These calculated values have been blurred a little, so none is exact.

If approximate r2SCAN+rVV10 with HSE06 band edges is used for the SiC(110) (F-43m)/cubic GaN(110) heterojunction, the resulting conduction offset (film less substrate) is 0.0 eV.
For a scandium substitutional on gallium neighboring a zinc substitutional on gallium in hexagonal GaN, we find the approximate hybrid DFT (HSE06) binding energy (positive if they attract) (Sc_Ga(0) + Zn_Ga(-1) → Sc_Ga–Zn_Ga(-1)) to be 0.0 eV.
Result for an aluminum substitutional on gallium neighboring a vacant gallium site in hexagonal GaN, approximate hybrid DFT (HSE06) level, transition level below conduction band (0/-1): about 1.6 eV.
Q: What is the approximate hybrid DFT (HSE06) conduction band offset (AlAs less GaAs) for the interface of AlAs on GaAs(001)? A: 0.2 eV.
The lowest energy found relative to the nearest pair (charge -1, 3.61 Å apart) obtained with approximate DFT (r2SCAN) for a scandium substitutional on silicon neighboring antisite silicon on the carbon sublattice in 4H-SiC is about -0.52 eV.
The table lists the approximate HSE06 + SOC hole barrier from the first layer into the second for the GaSb/In0.1875Al0.8125As0.1875Sb0.8125 heterojunction, strained to InAs (001) as 0.5 eV.
